Machine-learning estimates, not calculations

We ran surrogate hybrid DFT (HSE06) on the complex formed by titanium incorporated on the zirconium sublattice and a carbon interstitial defect in baddeleyite (ZrO2) (remark: shallow levels aren't counted) and found that its (+2/+4) thermodynamic transition level below the conduction band edge is 2.43 eV.
When the complex formed by chromium incorporated on the carbon sublattice and indium incorporated on the silicon sublattice in 4H-SiC (P63mc) is calculated with ML-estimated hybrid DFT (HSE06) (remark: shallow levels aren't counted), the (-1/0) thermodynamic transition level below the conduction band edge is 0.87 eV.
We ran ML-hybrid DFT (HSE06) on the complex formed by magnesium incorporated on the hafnium sublattice and phosphorus incorporated on the oxygen sublattice in m-HfO2 (remark: shallow levels aren't counted) and found that its (-3/-1) thermodynamic transition level below the conduction band edge is 2.45 eV.
We ran estimated hybrid DFT (HSE06) on the complex formed by chlorine incorporated on the oxygen sublattice and zinc incorporated on the aluminum sublattice in rhombohedral LaAlO3 (R-3c) (remark: shallow levels aren't counted) and found that its (0/+1) thermodynamic transition level below the conduction band edge is 4.75 eV.
When the complex formed by fluorine incorporated on the oxygen sublattice and a vanadium interstitial defect in zircon-type ZrSiO4 is calculated with estimated hybrid DFT (HSE06) (remark: shallow levels aren't counted), the (0/+1) thermodynamic transition level below the conduction band edge is 1.71 eV.
We ran surrogate hybrid DFT (HSE06) on the complex formed by germanium incorporated on the silicon sublattice and an iron interstitial defect in α-quartz SiO2 (P3221) (remark: shallow levels aren't counted) and found that its (-1/0) thermodynamic transition level below the conduction band edge is 0.77 eV.
We ran estimated hybrid DFT (HSE06) on Br on O's site next to Fe on Al's site in α-Al2O3 (R-3c) (remark: shallow levels aren't counted) and found that its (-3/-2) thermodynamic transition level below the conduction band edge is 0.12 eV.
We ran estimated hybrid DFT (HSE06) on the complex formed by zirconium incorporated on the boron sublattice and zirconium incorporated on the boron sublattice in h-BN (P63/mmc) (remark: shallow levels aren't counted) and found that its (-1/0) thermodynamic transition level below the conduction band edge is 0.98 eV.
We ran ML-estimated hybrid DFT (HSE06) on Hf on Ga's site next to interstitial Cl in wurtzite GaN (P63mc) (remark: shallow levels aren't counted) and found that its (+1/+2) thermodynamic transition level below the conduction band edge is 1.4 eV.
When the complex formed by gallium incorporated on the zirconium sublattice and silicon incorporated on the zirconium sublattice in Hf1 O4 Zr1 (Pc) (an ordered alloy) is calculated with ML-estimated hybrid DFT (HSE06) (remark: shallow levels aren't counted), the (-3/-1) thermodynamic transition level below the conduction band edge is 0.39 eV.
We ran ML-hybrid DFT (HSE06) on H on Ge's site next to interstitial F in zinc-blende SiGe (F-43m) (an ordered alloy) (remark: shallow levels aren't counted) and found that its (-2/0) thermodynamic transition level below the conduction band edge is 0.13 eV.
When the complex formed by zirconium incorporated on the indium sublattice and a vacant gallium site in Ga1 In1 O4 Zn1 (P2/m) (an ordered alloy) is calculated with ML-hybrid DFT (HSE06) (remark: shallow levels aren't counted), the (+1/+2) thermodynamic transition level below the conduction band edge is 2.7 eV.
We ran estimated hybrid DFT (HSE06) on C on O's site next to Mg on Ge's site in alpha-quartz GeO2 (P3121) (remark: shallow levels aren't counted) and found that its (+2/+3) thermodynamic transition level below the conduction band edge is 3.7 eV.